Predictions of a model fitted to DFT for known or invented materials

Q: What does ML-r2SCAN give for the (010) surface of RuIrO3 (space group P1)?
A: The surface energy is 1.6 J/m^2.

Q: What does ML-r2SCAN give for TaNi2 on In2AsP(001)?
A: The specific interface energy γ_i is 0.7 J/m^2.

Q: What does ML-PBEsol give for In2BiMo2S8 (space group P4mm)?
A: The B_0 is 35 GPa.

Q: What does an ML model of a learned potential give for amorphous As15Sb9Se76 (at.%)?
A: The dens. is 4.5 g cm⁻³.